## LiNi4P2 [P42/mnm], (100) surface
an ML model of the study of adsorption in HSE06 (starting from r2SCAN's structures) results
CO adsorption energy (HSE06): -1.9 eV

## Dy2NiMnO6 [P21/c]
ML-DFT-HSE06 results
formation energy: -2.7 eV atom⁻¹

## Dy2Ni2Hg(0 1 0) slab [#65]
ML-DFT-r2SCAN results
H adsorption energy (r2SCAN): -0.9 eV

## LiNd8Cu6O16 [#2]
ML-DFT-r2SCAN results
formation energy: -2.6 eV atom⁻¹

## Nb2I5Br [Pmmn], (001) surface
ML-r2SCAN+rVV10 results
surface energy: 0.1 J m-2

## Co3AsO4 [#164], vacancy-mediated Co self-diffusion, ion charge: 1, path: the easiest
ML-r2SCAN on a learned potential's paths results
migration energy barrier: 0.8 eV

## amorphous Ta50Sr50 oxide
ML-r2SCAN+rVV10 results
remark: a learned potential made the glass
density (d): 6.4 g/cm³

## P4mm PbTiO3(100)/F-43m GaN(100) heterointerface
ML-r2SCAN+rVV10 with HSE06 band edges results
valence band lineup (film measured from the substrate): 0.0 eV

## AgPH2S4(0 2 -1) slab [#1]
ML-DFT-r2SCAN results
surface energy: 0.1 J m-2

## Ca2PdIrSn4(0 1 0) slab [#38]
ML-DFT-r2SCAN results
surface energy: 0.9 J m-2

## BaGe2O5 [Cmce], N on O's site
ML-DFT-HSE06 results
remark: further charges may be stable
(0/-) charge transition level above the VBM: 1.7 eV

## Hf3Te5 [#190]
ML-DFT-r2SCAN results
formation energy: -0.9 eV atom⁻¹

## TbY2Ni5Ge5 [#162]
ML-DFT-r2SCAN results
electron-phonon resistivity at 300 K: 31 μΩ cm

## Fr7CsK2Cl10 [#71]
ML-r2SCAN+rVV10 results
bulk elastic modulus: 16 GPa

## Ti3Se4(10-11) slab [#148]
ML-RPBE results
RPBE ΔE_ads(*H): -0.1 eV

## amorphous Si79Al9Ti7Y5 oxynitride with 5% N
an ML model of a learned potential results
mass per unit volume: 2.4 g/cm³

## ZrRuSi2 [Cmcm]
ML-DFT-r2SCAN results
plasma frequency ωp: 4.3 eV

## caesium hydride (CsH) [#225], native Cs interstitial
ML-DFT-HSE06 results
remark: further charges may be stable
(+/0) charge transition level above the VBM: 3.3 eV

## Ba2NF [#227], neutral vacant N site, at the N-rich extreme
ML-DFT-r2SCAN results
defect formation enthalpy ΔHf: 2.0 eV

## MgGeN2 [Pna21], Sb on Ge's site, in the growth that favours it most
ML-r2SCAN with HSE06 band edges results
remark: further charges may be stable
formation energy with the Fermi level at midgap: 2.1 eV

## Ca4GaAsPd4 [#187]
ML-r2SCAN+rVV10 results
bulk elastic modulus: 68 GPa

## Si4ON5H [#8]
ML-r2SCAN+rVV10 results
bulk elastic modulus: 121 GPa

## Hf on GaN(0001)
ML-r2SCAN with HSE06 band edges results
remark: this method failed a lab check
ΦBn: 1.2 eV

## HfO2–ZrO2–La2O3 glass (56 mol% HfO2, 34.1 mol% ZrO2, 9.9 mol% La2O3)
ML-r2SCAN+rVV10 results
remark: a learned potential made the glass
Young's modulus (Y): 128 GPa